Machine-learning estimates for possibly hypothetical materials:

Calculations on the (1 1 2) orthorhombic intermetallic Mo2CoAl surface [#71] with ML-r²SCAN yield an azimuthally averaged tensile surface stress of 2.8 N/m. With ML-r²SCAN, we obtain for the (1 0 0) face of tetragonal Cr3Ag2Se3 (chromium silver selenide) [#86] an azimuthally averaged tensile surface stress of 0.1 N/m. Calculations on the (2 0 1) tetragonal intermetallic Ca2Mg2Pb surface [#127] with ML-r²SCAN yield an azimuthally averaged tensile surface stress of 0.4 N/m. With ML-r²SCAN, we obtain for the (3 1 0) face of tetragonal Ca4SnO5 (calcium tin oxide) [#87] an azimuthally averaged tensile surface stress of 1.7 N/m. With ML-r²SCAN, we obtain for the (0 0 1) orthorhombic AcAgOSe surface [#67] an azimuthally averaged tensile surface stress of -0.6 N/m. Calculations on the (10-11) surface of Pd [P63/mmc] with ML-r²SCAN yield an azimuthally averaged tensile surface stress of 1.9 N/m. With ML-r²SCAN, we obtain for the (1 0 0) orthorhombic HfZrNbV4Se10 surface [#38] an azimuthally averaged tensile surface stress of 0.4 N/m. Calculations on the (1 0 2) tetragonal intermetallic Zr2TiPd surface [#123] with ML-r²SCAN yield an azimuthally averaged tensile surface stress of 1.6 N/m. Calculations on the (0 1 0) orthorhombic RaSi6N8 surface [#44] with ML-r²SCAN yield an azimuthally averaged tensile surface stress of -0.4 N/m. Calculations on the (0 0 1) orthorhombic C4Al surface [#71] with ML-r²SCAN yield an azimuthally averaged tensile surface stress of 1.3 N/m. Calculations on the (1 0 0) face of monoclinic Zr3RuC4 (zirconium ruthenium carbide) [#12] with ML-r²SCAN yield an azimuthally averaged tensile surface stress of 0.9 N/m. With ML-r2SCAN+U, we obtain for the (0 1 0) triclinic calcium pyroarsenate surface [#2] an azimuthally averaged tensile surface stress of 0.9 N/m. Calculations on the (0 0 1) orthorhombic intermetallic MoSn2 surface [#62] with ML-r²SCAN yield an azimuthally averaged tensile surface stress of 1.9 N/m. Calculations on the (10-12) hexagonal intermetallic GdAuGa surface [#194] with ML-r²SCAN yield an azimuthally averaged tensile surface stress of 0.9 N/m. Calculations on the (1 1 1) cubic intermetallic SrMn13 surface [#226] with ML-r²SCAN yield an azimuthally averaged tensile surface stress of 0.3 N/m. With ML-r2SCAN+U, we obtain for the (1 1 0) monoclinic W(PO4)F surface [#15] an azimuthally averaged tensile surface stress of 0.2 N/m. Calculations on the (103) surface of YRu2As2 [I4/mmm] with ML-r²SCAN yield an azimuthally averaged tensile surface stress of 1.4 N/m. With ML-r2SCAN+rVV10, we obtain for the (1 1 1) face of orthorhombic RbTmSrTe3 (rubidium thulium strontium telluride) [#63] an azimuthally averaged tensile surface stress of 0.3 N/m. With ML-r²SCAN, we obtain for the (1 0 0) monoclinic FeSbS surface [#14] an azimuthally averaged tensile surface stress of 0.5 N/m. With ML-r²SCAN, we obtain for the (1 1 3) face of tetragonal LiW3Si6 (lithium tungsten silicide) [#129] an azimuthally averaged tensile surface stress of 1.6 N/m. Calculations on the (101) surface of UNi2Sn2 [I4/mmm] with ML-r²SCAN yield an azimuthally averaged tensile surface stress of 0.6 N/m. Calculations on the (1 1 0) face of trigonal Ta10Al6C (tantalum aluminum carbide) [#147] with ML-r²SCAN yield an azimuthally averaged tensile surface stress of 3.3 N/m. With ML-r²SCAN, we obtain for the (1 0 0) face of orthorhombic BiAlN2 (bismuth aluminum nitride) [#33] an azimuthally averaged tensile surface stress of -0.2 N/m. Calculations on the (0 1 1) orthorhombic lithium chromate surface [#63] with ML-r²SCAN yield an azimuthally averaged tensile surface stress of 0.2 N/m.